Neural-network predictions for real and hypothetical materials

When Ba2Ni3F10 (C2/m) is calculated with ML-r2SCAN+U, the separation of the two highest valence bands in the VBM spin channel is 0.003 eV.
When tetragonal Ag2MgSnS4 (I-4) is calculated with ML-r2SCAN+rVV10 and r2SCAN, the mean LO phonon frequency ωLO is 36.3 meV.
We ran ML-r2SCAN+U and HSE06 on tetragonal ZrBiO4 (I4_1/a) and found that its ionic dielectric constant ε_ion is 45.8.
When SrSn2PdPt3W (P3m1) is calculated with ML-r2SCAN meta-GGA, the predicted Eg (with SOC) is 0.00 eV.
When HfFe2O6 (Cm) is calculated with ML-r2SCAN+U, the separation of the two highest valence bands in the VBM spin channel is 0.099 eV.
When monoclinic BaSc2Fe2F13 (P2_1/c) is calculated with ML-r2SCAN+U+rVV10, the Weiss temperature is -10 K.
When orthorhombic Sr3AuB2O8 (Amm2) is calculated with ML-r2SCAN+U, the minimum lattice thermal conductivity κ_min is 1.02 W/mK.
We ran ML-r2SCAN meta-GGA on tetragonal InB2Ru3 (P4/mmm) and found that its V/N is 12.3 A^3/atom.